Approximate values from a learned model for possibly hypothetical materials:

[ML-r2SCAN+rVV10 with HSE06 band edges] cubic SrCl₂(111)/GaSe(0001) [P6₃/mmc] heterostructure: valence band discontinuity ΔEv (positive if higher in SrCl₂) = -2.52 eV
[ML-r2SCAN+rVV10 with HSE06 band edges] P212121 BaSiO3(001) on P42/mnm GeO2(100): valence band discontinuity ΔEv (positive if higher in BaSiO₃) = -0.01 eV
[ML-r2SCAN+rVV10 with HSE06 band edges] emplectite BiCuS₂(001)/cubic Ge(110) heterostructure, lattice match 2: valence band discontinuity ΔEv (positive if higher in BiCuS₂) = -1.12 eV
[ML-r2SCAN+rVV10 with HSE06 band edges] cubic MgTe₂(100)/rock-salt TmN(100) heterostructure (remark: 4f levels left out): valence band discontinuity ΔEv (positive if higher in MgTe₂) = -0.66 eV
[ML-r2SCAN+rVV10 with HSE06 band edges] rock-salt NaH(100)/kesterite Cu₂ZnSnS₄(100) heterostructure: valence band discontinuity ΔEv (positive if higher in NaH) = 0.79 eV
[ML-r2SCAN+rVV10 with HSE06 band edges] trigonal La₂O₃(0001)/rhombohedral NiCl₂(0001) heterostructure: valence band discontinuity ΔEv (positive if higher in La₂O₃) = 1.89 eV
[ML-r2SCAN+rVV10 with HSE06 band edges] P-6c2 BaTiSi3O9(11-20) on I-42d CuAlS2(101): valence band discontinuity ΔEv (positive if higher in BaTiSi₃O₉) = -3.17 eV
[ML-r2SCAN+rVV10 with HSE06 band edges] cubic SrCl₂(111)/hexagonal InGaO₃(112̄0) heterostructure: valence band discontinuity ΔEv (positive if higher in SrCl₂) = -0.34 eV
[ML-r2SCAN+rVV10 with HSE06 band edges] tetragonal Cu₂CdSiTe₄(110)/cubic LiCl(100) heterostructure: valence band discontinuity ΔEv (positive if higher in Cu₂CdSiTe₄) = 3.08 eV
[ML-r2SCAN+rVV10 with HSE06 band edges] P63/mmc BN(0001) on R-3c Al2O3(0001): valence band discontinuity ΔEv (positive if higher in BN) = 0.16 eV
[ML-r2SCAN+rVV10 with HSE06 band edges] P-43m Cu3TaS4(110) on F-43m GaSb(110): valence band discontinuity ΔEv (positive if higher in Cu₃TaS₄) = -1.24 eV
[ML-r2SCAN+rVV10 with HSE06 band edges] rhombohedral RbLaO₂(101̄4)/orthorhombic PdP₂O₆(010) heterostructure, lattice match 2: valence band discontinuity ΔEv (positive if higher in RbLaO₂) = 1.75 eV
[ML-r2SCAN+rVV10 with HSE06 band edges] orthorhombic Ag₃AsS₄(010)/tetragonal AgYTe₂(100) heterostructure: valence band discontinuity ΔEv (positive if higher in Ag₃AsS₄) = -0.58 eV
[ML-r2SCAN+rVV10 with HSE06 band edges] Fm-3m RbI(110) on F-43m BAs(110): valence band discontinuity ΔEv (positive if higher in RbI) = -1.81 eV
[ML-r2SCAN+rVV10 with HSE06 band edges] rhombohedral NaRhO₂(0001)/wurtzite-stannite Cu₂MgSiSe₄(010) heterostructure: valence band discontinuity ΔEv (positive if higher in NaRhO₂) = 1.01 eV
[ML-r2SCAN+rVV10 with HSE06 band edges] I4mm Pb2ZrTiO6(110) [perovskite (100)] on P42/mnm MgF2(110): valence band discontinuity ΔEv (positive if higher in Pb₂ZrTiO₆) = 4.04 eV